Surrogate-model predictions

face-centered cubic Pd(110)/B2 PrHg(100) junction by ML-estimated r²SCAN+rVV10 -> work of separation 4.62 J/m²
TiAl(101)–B-terminated MgB2(10−14) interface by ML-estimated r²SCAN+rVV10 (remark: this method has passed no lab check, and failed one on pairs that react) -> work of separation 2.64 J/m²
orthorhombic LaInO3(100)/tetragonal AlGaAs2(112) [zincblende (110)] junction by ML-estimated r²SCAN+rVV10 -> work of separation 1.61 J/m²
Im-3m Na(110) on P63/mmc Pt2Si3(0001) by ML-estimated r²SCAN+rVV10 -> work of separation 1.64 J/m²
Al(111)–Sr-terminated SrSnO3(010) interface by ML-estimated r²SCAN+rVV10 (remark: this method failed a lab check: a work of adhesion's change between two substrates) -> work of separation 1.28 J/m²
hexagonal Nb5N6(0001)/hexagonal Ru(10-10) junction by ML-estimated r²SCAN+rVV10 -> work of separation 2.9 J/m²
P63mc CdBr2(0001) [4H polytype] on P41212 TeO2(110) by ML-estimated r²SCAN+rVV10 -> work of separation 0.18 J/m²
3C-Ag(111)/cubic Cu3NbS4(100) junction by ML-estimated r²SCAN+rVV10 (remark: this method failed a lab check: work of separation) -> work of separation 0.9 J/m²